Estimates from a network trained on simulations for real and hypothetical materials:

1. tetragonal Al16Ir3Sc4 (P4/mmm): ML-r2SCAN meta-GGA Fermi-surface rms average of v_F 4.57 ×10⁵ m/s
2. SrPtCd2 (Cmcm): ML-r2SCAN meta-GGA Fermi-surface rms average of v_F 5.97 ×10⁵ m/s
3. orthorhombic Sn6PdCa2 (Cmmm): ML-r2SCAN meta-GGA Fermi-surface rms average of v_F 7.90 ×10⁵ m/s
4. rhombohedral Y14CoSi21Ir28Ru7Pt3 (R3m): ML-r2SCAN meta-GGA Fermi-surface rms average of v_F 2.83 ×10⁵ m/s